Surrogate-model predictions

We ran ML-HSE06 on an interstitial Li atom in the first coordination shell of one Al atom in place of a host Zr atom in monoclinic ZrO2 and found that its charge-conserving binding energy for Al_Zr(0) + Li_i(+1) → Al_Zr–Li_i(+1) is 0.75 eV.
We ran ML-estimated r2SCAN on the -1 state of the W_C–V_C complex in SiC (F-43m) (3C) and found that its rate-limiting migration barrier is 4.45 eV.
We ran surrogate HSE06 on the Ta-on-Hf substitution immediately neighbouring the Nb_Hf substitutional defect in monoclinic HfO2 and found that its charge-neutral pair binding energy is 0.37 eV.
We ran ML-estimated HSE06 on a Be interstitial paired with interstitial H in α-Al2O3 and found that its binding energy in the neutral charge state is 1.92 eV.
We ran ML-estimated HSE06 on a complex of one C atom in place of a host O atom and Ge at a site normally held by Hf at nearest-neighbour separation in Hf0.5Zr0.5O2 in hafnia's polar orthorhombic form, with Hf and Zr in alternate (001) planes (remark: shallow levels aren't counted) and found that its transition level above valence band (-2/-3) is 5.41 eV.
When substitutional selenium on the silicon sublattice paired with a cobalt atom at an interstitial site in diamond cubic Si is calculated with ML-HSE06 (remark: shallow levels aren't counted), the +1/0 thermodynamic level (from VBM) is 1.02 eV.
When the C_O-Cl_O complex in rutile GeO2 is calculated with surrogate HSE06, the binding energy (positive if they attract) (between neutral defects) is 2.21 eV.
When the nearest-neighbour configuration of F at a site normally held by O and an extra Be atom between lattice sites in monoclinic Ga2O3 is calculated with surrogate HSE06, the stabilization energy of the pair in F_O(+1) + Be_i(+2) → F_O–Be_i(+3) is -0.79 eV.
We ran estimated HSE06 on Mg at a Ga site beside a F_As substitution in zinc-blende GaAs and found that its reaction energy gain for F_As(+2) + Mg_Ga(-1) → F_As–Mg_Ga(+1) is 1.55 eV.
When a nearest-neighbor pair of yttrium at a titanium site and carbon on the oxygen site in anatase TiO2 is calculated with ML-predicted HSE06, the neutral-state association energy is 2.59 eV.
When Ta migration by the interstitial mechanism in MoS2 (P63/mmc) (bulk 2H, charge +3) is calculated with ML-predicted r2SCAN, the migration barrier is 1.48 eV.
We ran surrogate HSE06 on a nearest-neighbor pair of a hydrogen interstitial and tellurium in place of one oxygen atom in MgO (Fm-3m) and found that its binding energy with the Fermi level at mid-gap is 0.66 eV.
We ran ML-estimated HSE06 on Na on Si's site next to interstitial O in quartz (SiO2) (P3221) and found that its binding energy (positive if they attract) (between neutral defects) is 3.17 eV.
We ran estimated r²SCAN on migration of the vanadium interstitial in AlN (q=+3) and found that its migration barrier is 2.05 eV.
When Ca on Y's site next to interstitial F in cubic Y2O3 (Ia-3) is calculated with surrogate HSE06 (remark: shallow levels aren't counted), the -1/-2 level relative to the VBM is 1.65 eV.
When the Na_Zn-Y_In pair in InGaZnO4 (P2/m) (an ordered alloy) is calculated with estimated HSE06 (remark: shallow levels aren't counted), the ε(+1/0) referenced to the valence band edge is 0.19 eV.